Predictions of a model fitted to DFT for materials that may not exist:

ML-r²SCAN gives Y2Ni4SbP3 (space group P-4m2) a predicted bandgap of 0.00 eV.
ML-r²SCAN+rVV10 gives the (101) surface of Li4CuTiSi2O9 (space group P4mm) a valence band maximum below the vacuum level of 5.40 eV.
ML-RPBE gives the (100) SnRu2Pb2C surface (space group P-43m) a DFT (RPBE) adsorption energy for S* of -0.54 eV.
an ML model of a dielectric-dependent hybrid+SOC gives the PbZrxTi1−xO3 (x = 0.75)/Ba0.5Sr0.5Zr0.75Sn0.25O3 heterojunction on a (001) SrTiO3 substrate (remark: this method failed a lab check) a valence band step from Ba0.5Sr0.5Zr0.75Sn0.25O3 to PbZr0.75Ti0.25O3 of 1.48 eV.
ML-PBEsol gives the (11-20) MgPo(BO3)2 surface (space group R-3) a γ_surf of 0.74 J/m^2.
ML-r²SCAN+U gives KV(HPO3)2 (space group Cmc21) (300 K) a phonon thermal conductivity of the isotopically pure crystal of 2.03 W/(m K).
ML-r²SCAN predicts that Ti3Au on GaN(0001) has a specific interface energy γi of -0.65 J/m^2.
ML-r²SCAN predicts that Tm3Ni13B2 (space group P3221) has an electron-phonon resistivity at 300 K of 33.1 μΩ·cm.